{"formula": "amorphous C56Ta26Hf18 oxide", "xc": "ML-r²SCAN+rVV10", "remark": "a learned potential made the glass", "volumetric mass density [g/cm^3]": 5.33}
{"formula": "amorphous iron-cobalt-boron alloy (69 at.% Fe, 15 at.% Co and 16 at.% B)", "xc": "ML-r²SCAN", "remark": "a learned potential made the glass", "volumetric mass density [g/cm^3]": 7.59}
{"formula": "amorphous antimony-tellurium-selenium (24 at.% Sb, 71 at.% Te and 5 at.% Se)", "xc": "ML-r²SCAN+rVV10", "remark": "a learned potential made the glass", "volumetric mass density [g/cm^3]": 5.83}
{"formula": "amorphous silver-germanium-sulfur (19 at.% Ag, 10 at.% Ge and 71 at.% S)", "xc": "ML-r²SCAN+rVV10", "remark": "a learned potential made the glass", "volumetric mass density [g/cm^3]": 3.65}
{"formula": "amorphous iron-boron-carbon alloy (86 at.% Fe, 5 at.% B and 9 at.% C)", "xc": "ML-r²SCAN", "remark": "a learned potential made the glass", "volumetric mass density [g/cm^3]": 7.46}
{"formula": "amorphous aluminum-tellurium-selenium (22 at.% Al, 28 at.% Te and 50 at.% Se)", "xc": "ML-r²SCAN+rVV10", "remark": "a learned potential made the glass", "volumetric mass density [g/cm^3]": 4.57}
{"formula": "amorphous Hf/Si-doped Al2O3 (9 cation % Hf and 6 cation % Si)", "xc": "ML-r²SCAN+rVV10", "remark": "a learned potential made the glass", "volumetric mass density [g/cm^3]": 3.88}
{"formula": "a-In-Mg-Zn-O (cation ratio In:Mg:Zn = 62:22:16)", "xc": "ML-r²SCAN+rVV10", "remark": "a learned potential made the glass", "volumetric mass density [g/cm^3]": 6.07}
{"formula": "a-Ca-B-Zr-O (cation ratio Ca:B:Zr = 54:30:16)", "xc": "ML-r²SCAN+rVV10", "remark": "a learned potential made the glass", "volumetric mass density [g/cm^3]": 3.26}
{"formula": "a-Ca22.7Si20.2O45.1N12", "xc": "ML-r²SCAN+rVV10", "remark": "a learned potential made the glass", "volumetric mass density [g/cm^3]": 2.91}
{"formula": "amorphous Hf52Al29Zr19 oxide", "xc": "ML-r²SCAN+rVV10", "remark": "a learned potential made the glass", "volumetric mass density [g/cm^3]": 7.25}
{"formula": "a-Si-Lu-La-O (cation ratio Si:Lu:La = 69:27:4)", "xc": "ML-r²SCAN+rVV10", "remark": "a learned potential made the glass", "volumetric mass density [g/cm^3]": 4.21}
{"formula": "amorphous Sb71W29 oxide", "xc": "ML-r²SCAN+rVV10", "remark": "a learned potential made the glass", "volumetric mass density [g/cm^3]": 5.92}
{"formula": "amorphous lanthanum-antimony-tellurium (52 at.% La, 23 at.% Sb and 25 at.% Te)", "xc": "ML-r²SCAN+rVV10", "remark": "a learned potential made the glass", "volumetric mass density [g/cm^3]": 6.21}
{"formula": "amorphous Hf46Mg35Li19 oxynitride with 50% N", "xc": "ML-r²SCAN+rVV10", "remark": "a learned potential made the glass", "volumetric mass density [g/cm^3]": 6.84}
{"formula": "a-Zn-P-Si-O (cation ratio Zn:P:Si = 47:41:12)", "xc": "ML-r²SCAN+rVV10", "remark": "a learned potential made the glass", "volumetric mass density [g/cm^3]": 3.54}
{"formula": "a-Hf-La-W-O (cation ratio Hf:La:W = 63:21:16)", "xc": "ML-r²SCAN+rVV10", "remark": "a learned potential made the glass", "volumetric mass density [g/cm^3]": 8.05}
{"formula": "amorphous Co37Hf35Si28 oxide", "xc": "ML-r²SCAN+rVV10", "remark": "a learned potential made the glass", "volumetric mass density [g/cm^3]": 6.03}
{"formula": "amorphous B56Zn44 oxide", "xc": "ML-r²SCAN+rVV10", "remark": "a learned potential made the glass", "volumetric mass density [g/cm^3]": 3.61}
{"formula": "a-Al-La-Hf-O (cation ratio Al:La:Hf = 47:32:21)", "xc": "ML-r²SCAN+rVV10", "remark": "a learned potential made the glass", "volumetric mass density [g/cm^3]": 5.75}
{"formula": "a-Si38.3Al2.4O17.2N42.1", "xc": "ML-r²SCAN+rVV10", "remark": "a learned potential made the glass", "volumetric mass density [g/cm^3]": 2.92}
{"formula": "amorphous Hf/Si-doped Y2O3 (8 cation % Hf and 3 cation % Si)", "xc": "ML-r²SCAN+rVV10", "remark": "a learned potential made the glass", "volumetric mass density [g/cm^3]": 5.43}
{"formula": "amorphous tin-germanium-sulfur (44 at.% Sn, 24 at.% Ge and 32 at.% S)", "xc": "ML-r²SCAN+rVV10", "remark": "a learned potential made the glass", "volumetric mass density [g/cm^3]": 4.93}
{"formula": "amorphous Ag35Sb40Ge25", "xc": "ML-r²SCAN+rVV10", "remark": "a learned potential made the glass", "volumetric mass density [g/cm^3]": 7.15}
{"formula": "a-Si32.9La2.1O57.2N7.8", "xc": "ML-r²SCAN+rVV10", "remark": "a learned potential made the glass", "volumetric mass density [g/cm^3]": 2.63}
{"formula": "amorphous germanium-antimony-tellurium-selenium (16 at.% Ge, 8 at.% Sb, 72 at.% Te and 4 at.% Se)", "xc": "ML-r²SCAN+rVV10", "remark": "a learned potential made the glass", "volumetric mass density [g/cm^3]": 5.52}
{"formula": "amorphous Zr20Ge11S12Se57", "xc": "ML-r²SCAN+rVV10", "remark": "a learned potential made the glass", "volumetric mass density [g/cm^3]": 4.48}
{"formula": "amorphous barium-antimony-tellurium-sulfur (14 at.% Ba, 6 at.% Sb, 35 at.% Te and 45 at.% S)", "xc": "ML-r²SCAN+rVV10", "remark": "a learned potential made the glass", "volumetric mass density [g/cm^3]": 4.63}
{"formula": "amorphous arsenic-selenium-sulfur (10 at.% As, 58 at.% Se and 32 at.% S)", "xc": "ML-r²SCAN+rVV10", "remark": "a learned potential made the glass", "volumetric mass density [g/cm^3]": 3.55}
{"formula": "amorphous tin-antimony-tellurium-selenium (28 at.% Sn, 24 at.% Sb, 20 at.% Te and 28 at.% Se)", "xc": "ML-r²SCAN+rVV10", "remark": "a learned potential made the glass", "volumetric mass density [g/cm^3]": 5.74}
{"formula": "a-Si25.1Al6.7Zr2.6Y2.6O50.4N12.6", "xc": "ML-r²SCAN+rVV10", "remark": "a learned potential made the glass", "volumetric mass density [g/cm^3]": 3.01}
{"formula": "amorphous N70Ti30 oxide", "xc": "ML-r²SCAN+rVV10", "remark": "a learned potential made the glass", "volumetric mass density [g/cm^3]": 3.53}